Machine-learning estimates, not calculations

{"formula": "PdCoO₂(011̄5)/ScAlN₂(100) [wurtzite (11-20)] stack", "xc": "ML-estimated r2SCAN+rVV10", "remark": "this method failed a lab check: work of separation", "work of separation [J/m²]": 2.2}
{"formula": "Fm-3m SrO(100) on I-43d Bi4Ge3O12(100)", "xc": "ML-estimated r2SCAN+rVV10", "work of separation [J/m²]": 0.6}
{"formula": "PdCoO₂(0001)/LaNi₂(110) stack", "xc": "ML-estimated r2SCAN+rVV10", "work of separation [J/m²]": 4.6}
{"formula": "Pt₂Ge(101̄0)/TiW(100) [bcc (100)] stack", "xc": "ML-estimated r2SCAN+rVV10", "work of separation [J/m²]": 5}
{"formula": "Mg(0001)/LaSb(100) stack", "xc": "ML-estimated r2SCAN+rVV10", "work of separation [J/m²]": 0.9}
{"formula": "I41/amd BaCu2O2(001) on P63/mmc WSe2(0001)", "xc": "ML-estimated r2SCAN+rVV10", "work of separation [J/m²]": 0.6}
{"formula": "Y(0001) on W-ended WC(0001) (tungsten carbide structure)", "xc": "ML-estimated r2SCAN+rVV10", "remark": "this method has passed no lab check, and failed one on pairs that react", "work of separation [J/m²]": 3.2}
{"formula": "Pm-3m TbHg(100) on Fm-3m LiH(100)", "xc": "ML-estimated r2SCAN+rVV10", "remark": "this method failed a lab check: work of separation", "work of separation [J/m²]": 0.9}
{"formula": "I41/a CaWO4(101) on P21/c Sr2B2O5(100)", "xc": "ML-estimated r2SCAN+rVV10", "work of separation [J/m²]": 1.4}
{"formula": "K₂SO₄(100)/AgScO₂(0001) stack", "xc": "ML-estimated r2SCAN+rVV10", "work of separation [J/m²]": 1}
{"formula": "HfSe₂(0001)/Cd₂GeAs₄(100) stack", "xc": "ML-estimated r2SCAN+rVV10", "work of separation [J/m²]": 0.4}
{"formula": "LuMg(111)/trigonal La₂O₃(0001) stack", "xc": "ML-estimated r2SCAN+rVV10", "remark": "this method failed a lab check: work of separation", "work of separation [J/m²]": 1.6}